Estimated by a model fitted to DFT

Formula  Space group  System  Method  Remark  Result
hafnium(IV) oxide  Pca21, No. 29  complex formed by an interstitial Be atom and Te substituting for O  surrogate HSE06  shallow levels aren't counted  (8+/6+) CTL above the VBM 0.5 eV
α-aluminum(III) oxide  -  complex formed by Li substituting for Al and Ca substituting for Al  ML-HSE06  -  complex binding energy (Ca_Al^0 + Li_Al^+ ⇌ (Ca_Al-Li_Al)^+, positive if bound) 1.4 eV
4H-carborundum  P63mc, No. 186  complex formed by an interstitial Cl atom and B substituting for C  ML-HSE06  shallow levels aren't counted  (2+/+) CTL above the VBM 0.26 eV
diamond cubic elemental silicon  -  complex formed by an interstitial Cr atom and an interstitial Cr atom  ML-HSE06  shallow levels aren't counted  (2+/+) CTL above the VBM 0.51 eV
wurtzite gallium mononitride  -  complex formed by Ti substituting for Ga and Ag substituting for Ga  ML-estimated HSE06  -  complex binding energy (Ag_Ga^2- + Ti_Ga^+ ⇌ (Ag_Ga-Ti_Ga)^-, positive if bound) 1.18 eV